Estimates for ideal, clean interfaces

Hf2Si(101) [I4/mcm] on top of LiI(100) [Fm-3m] was studied in ML-r2SCAN+rVV10 (remark: this method failed a lab check: work of separation), where its work of separation equals 0.86 J/m^2.
Within ML-r2SCAN+rVV10, MoO2(010) [P21/c] on top of Cd(0001) [P63/mmc] is found to have a work of separation of 0.74 J/m^2.
Within ML-r2SCAN+rVV10, KO(111) [Cmce] on top of AlInN2(010) [Pmc21] [wurtzite (10-10)] is found to have a work of separation of 0.61 J/m^2.
Within ML-r2SCAN+rVV10, YNi2(111) [Fd-3m] on top of BaZnF4(010) [Cmc21] (remark: this method failed a lab check: work of separation) is found to have a work of separation of 0.93 J/m^2.
Within ML-r2SCAN+rVV10, Nb4O5(101) [P42/nmc] on top of KHoS2(0001) [R-3m] (remark: this method failed a lab check: work of separation) is found to have a work of separation of 0.87 J/m^2.
Within ML-r2SCAN+rVV10, ZrNi3(10-11) [P63/mmc] on top of Os(0001) [P63/mmc] is found to have a work of separation of 4.87 J/m^2.
AuSn(10-11) [P63/mmc] on top of BeO(11-20) [P63mc] was studied in ML-r2SCAN+rVV10 (remark: this method failed a lab check: work of separation), where its work of separation equals 0.48 J/m^2.
Within ML-r2SCAN+rVV10, ZrSi(111) [Cmcm] on top of Rh(100) [Fm-3m] is found to have a work of separation of 5.08 J/m^2.
Within ML-r2SCAN+rVV10, the matlockite-structured LaOBr(001)–Tl(0001) interface (remark: this method failed a lab check: a work of adhesion's change between two substrates) is found to have a work of separation of 0.33 J/m^2.
Within ML-r2SCAN+rVV10, Ta(110) [Im-3m] on top of ZrC(100) [Fm-3m] is found to have a work of separation of 3.6 J/m^2.
Ni3P(110) [I-4] on top of Cs2P3(111) [Fmmm] was studied in ML-r2SCAN+rVV10 (remark: this method failed a lab check: work of separation), where its work of separation equals 0.87 J/m^2.
Ti3Al(10-10) [P63/mmc] on top of Cu2GeTe3(121) [Imm2] was studied in ML-r2SCAN+rVV10, where its work of separation equals 2.96 J/m^2.
NiSb(10-10) [P63/mmc] on top of Ni3Ge(100) [Pm-3m] was studied in ML-r2SCAN+rVV10, where its work of separation equals 2.98 J/m^2.
Within ML-r2SCAN+rVV10, C2/c Nb2O5(001) on P63mc AlN(10-10) is found to have a work of separation of 1.6 J/m^2.
Bi2Se3(0001) [R-3m] on top of CuI(11-20) [P63mc] was studied in ML-r2SCAN+rVV10, where its work of separation equals 0.18 J/m^2.
Within ML-r2SCAN+rVV10, Ni2Si(001) [Pnma] on top of Co2MnSn(110) [Fm-3m] is found to have a work of separation of 3.54 J/m^2.
Pnma Ru2Si(001) on Fd-3m LaRu2(110) was studied in ML-r2SCAN+rVV10, where its work of separation equals 4.6 J/m^2.
NiSb(0001) [P63/mmc] on top of Co(10-11) [P63/mmc] was studied in ML-r2SCAN+rVV10, where its work of separation equals 3.49 J/m^2.
Within ML-r2SCAN+rVV10, Pd4Se(110) [P-421c] on top of ZrSiS(001) [P4/nmm] is found to have a work of separation of 1.66 J/m^2.
BaMoO3(110) [Pm-3m] on top of SrTiN2(001) [P4/nmm] was studied in ML-r2SCAN+rVV10 (remark: this method failed a lab check: work of separation), where its work of separation equals 0.82 J/m^2.
Co(111) [Fm-3m] on top of CrB(010) [Cmcm] was studied in ML-r2SCAN+rVV10, where its work of separation equals 5.74 J/m^2.
LaTe(100) [Fm-3m] on top of SnO2(110) [P42/mnm] was studied in ML-r2SCAN+rVV10 (remark: this method failed a lab check: work of separation), where its work of separation equals 2.28 J/m^2.
Within ML-r2SCAN+rVV10, the orthorhombic perovskite-structured LaInO3(010)–AgMg(110) interface (remark: this method failed a lab check: a work of adhesion's change between two substrates) is found to have a work of separation of 2.57 J/m^2.
Within ML-r2SCAN+rVV10, Fm-3m Mg2Ge(110) on Pm-3m Na3OCl(110) is found to have a work of separation of 0.96 J/m^2.